According to ML-PBEsol, InBe in Pm-3m has a room-temperature resistivity of 8.3 μΩ·cm.

According to ML-r²SCAN, monoclinic Ba2Sn2As2P in C2/m has a room-temperature resistivity of 91 μΩ·cm.

At the ML-r²SCAN level, orthorhombic Ta2TiCr2SiC3 in Cmcm shows a room-temperature resistivity of 60 μΩ·cm.

According to ML-PBEsol, MnTe2 in P4/mmm has a room-temperature resistivity of 51 μΩ·cm.

At the ML-PBEsol with spin–orbit coupling level, orthorhombic bismuth tin telluride (BiSn2Te4) in Fdd2 shows a room-temperature resistivity of 124 μΩ·cm.

At the ML-PBEsol with spin–orbit coupling level, LaCu2SiP in I4mm shows a room-temperature resistivity of 22.9 μΩ·cm.

According to ML-r²SCAN, Sn5C in P-1 has a room-temperature resistivity of 29.3 μΩ·cm.

At the ML-r²SCAN level, rhombohedral palladium diselenide (PdSe2) in R-3m shows a room-temperature resistivity of 50 μΩ·cm.

At the ML-PBEsol level, cubic intermetallic Pd7Ag in Fm-3m shows a room-temperature resistivity of 8.0 μΩ·cm.

According to ML-r²SCAN, SbMg2Ga in R-3m has a room-temperature resistivity of 50 μΩ·cm.

According to ML-PBEsol with spin–orbit coupling, orthorhombic palladium germanide (Pd5Ge) in Cmmm has a room-temperature resistivity of 18.0 μΩ·cm.

According to ML-r²SCAN, YIr12B6 in R-3m has a room-temperature resistivity of 69 μΩ·cm.

At the ML-PBEsol level, hexagonal ScCo2CuPd14Ru4 in P-6m2 shows a room-temperature resistivity of 30.9 μΩ·cm.

According to ML-r²SCAN, hexagonal hafnium manganese phosphide (Hf6MnP2) in P-62m has a room-temperature resistivity of 80 μΩ·cm.

At the ML-PBEsol level, tetragonal intermetallic Ac4La4Ag3Au3 in P-4m2 shows a room-temperature resistivity of 90 μΩ·cm.

According to ML-r²SCAN, tetragonal AlGeW2 in I4/mmm has a room-temperature resistivity of 19.2 μΩ·cm.